Estimates for ideal, clean interfaces

compound  method  remark  W_sep [J/m^2]
Nb3Ge(111) grown on InSe(0001) [P-6m2]  ML-r2SCAN+rVV10  this method failed a lab check: work of separation  2.01
Sb2S3(101) grown on NaLuS2(10-14)  ML-r2SCAN+rVV10  -  0.49
cubic BN(111)A grown on Na3As(0001)  ML-r2SCAN+rVV10  -  1.24
RuB2(100) grown on CdZnTe2(112) [zincblende (110)]  ML-r2SCAN+rVV10  this method failed a lab check: work of separation  1.22
ThP(100) grown on Mo2B(211)  ML-r2SCAN+rVV10  -  2.91
V6C5(0001) grown on Pm(0001)  ML-r2SCAN+rVV10  -  3.95
LaNi2(111) grown on AuSn(0001)  ML-r2SCAN+rVV10  -  2.74
Sn(100) grown on MgTe2O5(110)  ML-r2SCAN+rVV10  this method failed a lab check: work of separation  0.51
TaO2(100) grown on Li3As(10-10)  ML-r2SCAN+rVV10  this method failed a lab check: work of separation  0.6
MgO(100) grown on KCl(100)  ML-r2SCAN+rVV10  -  0.27
Rb2Te(111) grown on K3AuO(110)  ML-r2SCAN+rVV10  -  0.39
ThRh3(110) grown on Li3TaO4(001)  ML-r2SCAN+rVV10  this method failed a lab check: work of separation  1.69